P-3m1 CaCd2As2(0001) on P-3m1 La2O3(0001); ML-r2SCAN+rVV10 with HSE06 band edges; VBO (CaCd2As2 − La2O3) 2.82 eV